Estimates for ideal, clean interfaces

the TiSi-terminated Ti5Si3 (10−11)/CuAu (101) interface was studied in ML-estimated r2SCAN+rVV10 (remark: this method has passed no lab check, and failed one on pairs that react), where its work of separation (WoS) equals 3.16 J/m^2.
orthorhombic MoO3 (100) covered by hexagonal MnAs (10-10) was studied in ML-estimated r2SCAN+rVV10 (remark: this method failed a lab check: work of separation), where its work of interfacial separation equals 1.06 J/m^2.
Fd-3m HfMo2(100) on Pm-3n V3Sn(100) was studied in ML-estimated r2SCAN+rVV10, where its work of interfacial separation equals 4.7 J/m^2.
Within ML-estimated r2SCAN+rVV10, orthorhombic Nb2C (100) covered by AlB2-type YSi2 (10-11) is found to have a work of interfacial separation of 2.81 J/m^2.
Within ML-estimated r2SCAN+rVV10, the NiSi (210)/AgMg (110) interface (remark: this method has passed no lab check, and failed one on pairs that react) is found to have a work of separation (WoS) of 2.43 J/m^2.
Within ML-estimated r2SCAN+rVV10, hexagonal CdS (10-10) covered by hexagonal Hf2S (10-12) (remark: this method failed a lab check: work of separation) is found to have a work of interfacial separation of 2.24 J/m^2.
Within ML-estimated r2SCAN+rVV10, I41/amd Mo2N(100) on Fm-3m Au(110) is found to have a work of interfacial separation of 2.76 J/m^2.
cubic GaAs (110) covered by β-Mo2N (001) was studied in ML-estimated r2SCAN+rVV10 (remark: this method failed a lab check: work of separation), where its work of interfacial separation equals 1.79 J/m^2.
Within ML-estimated r2SCAN+rVV10, orthorhombic Sr2Ta2O7 (010) covered by orthorhombic ScGe (010) (remark: this method failed a lab check: work of separation) is found to have a work of interfacial separation of 1.53 J/m^2.
tetragonal GeO2 (100) covered by cubic Ca (100) was studied in ML-estimated r2SCAN+rVV10 (remark: this method failed a lab check: work of separation), where its work of interfacial separation equals 2.59 J/m^2.
hcp Os (10-11) covered by cubic Mo3Ga (110) was studied in ML-estimated r2SCAN+rVV10, where its work of interfacial separation equals 5.67 J/m^2.
Within ML-estimated r2SCAN+rVV10, Pm-3m LaSn3(111) on Pm-3m SrMg(111) is found to have a work of interfacial separation of 1.43 J/m^2.
Within ML-estimated r2SCAN+rVV10, Pmmn TaNi3(001) on P4/mbm Hf3Ge2(111) is found to have a work of interfacial separation of 4.09 J/m^2.
hexagonal Sr (10-11) covered by C15 ScNi2 (111) was studied in ML-estimated r2SCAN+rVV10, where its work of interfacial separation equals 2.23 J/m^2.
monoclinic InGa3N4 (010) [wurtzite (11-20)] covered by CsCl-type YbIn (110) was studied in ML-estimated r2SCAN+rVV10 (remark: this method failed a lab check: work of separation), where its work of interfacial separation equals 1.95 J/m^2.
orthorhombic AlGaN2 (010) [wurtzite (10-10)] covered by tetragonal W5Si3 (100) was studied in ML-estimated r2SCAN+rVV10 (remark: this method failed a lab check: work of separation), where its work of interfacial separation equals 1.91 J/m^2.
Within ML-estimated r2SCAN+rVV10, Im-3m Li(110) on F-43m TiPtGe(110) (remark: this method failed a lab check: work of separation) is found to have a work of interfacial separation of 2.28 J/m^2.
bcc Nb (111) covered by cubic LaMg (110) was studied in ML-estimated r2SCAN+rVV10, where its work of interfacial separation equals 2.57 J/m^2.
cubic ZnS (110) covered by β-TeO3 (01-12) was studied in ML-estimated r2SCAN+rVV10, where its work of interfacial separation equals 1.45 J/m^2.
C2/m TaTe2(20-1) on P4/mmm TiAl(001) was studied in ML-estimated r2SCAN+rVV10, where its work of interfacial separation equals 2.12 J/m^2.
wurtz-stannite AgCd2GaS4 (100) covered by hexagonal Co (0001) was studied in ML-estimated r2SCAN+rVV10 (remark: this method failed a lab check: work of separation), where its work of interfacial separation equals 1.94 J/m^2.
hexagonal NbAu2 (10-10) covered by hexagonal Pd2Ge (11-21) was studied in ML-estimated r2SCAN+rVV10, where its work of interfacial separation equals 3.76 J/m^2.
cubic GaN (110) covered by orthorhombic Pd3S (111) was studied in ML-estimated r2SCAN+rVV10 (remark: this method failed a lab check: work of separation), where its work of interfacial separation equals 2.03 J/m^2.
monoclinic Ni5Ge3 (100) covered by hexagonal ZrB2 (10-11) was studied in ML-estimated r2SCAN+rVV10, where its work of interfacial separation equals 4.16 J/m^2.
orthorhombic Sr3GeO (100) covered by rhombohedral Ba3W2O9 (01-12) was studied in ML-estimated r2SCAN+rVV10, where its work of interfacial separation equals 0.8 J/m^2.
orthorhombic InGaN2 (010) [wurtzite (10-10)] covered by fcc Pt (100) was studied in ML-estimated r2SCAN+rVV10 (remark: this method failed a lab check: work of separation), where its work of interfacial separation equals 3.15 J/m^2.
Within ML-estimated r2SCAN+rVV10, Fm-3m LiCl(100) on Fm-3m CaO(100) is found to have a work of interfacial separation of 0.37 J/m^2.
Within ML-estimated r2SCAN+rVV10, C2/m Ni3Sn4(100) on P43212 ZnP2(001) (remark: this method failed a lab check: work of separation) is found to have a work of interfacial separation of 1.79 J/m^2.
Within ML-estimated r2SCAN+rVV10, β-YSF (0001) covered by cubic TiW (111) [bcc (111)] (remark: this method failed a lab check: work of separation) is found to have a work of interfacial separation of 1.59 J/m^2.
Within ML-estimated r2SCAN+rVV10, monoclinic HfTe3 (001) covered by orthorhombic Pt3Ge2 (001) is found to have a work of interfacial separation of 0.6 J/m^2.
R-3c Zr3O(0001) on Pm-3m TiIr3(111) was studied in ML-estimated r2SCAN+rVV10, where its work of interfacial separation equals 5.44 J/m^2.
Within ML-estimated r2SCAN+rVV10, tetragonal BaHfN2 (001) covered by hexagonal LaGa2 (10-12) (remark: this method failed a lab check: work of separation) is found to have a work of interfacial separation of 1.3 J/m^2.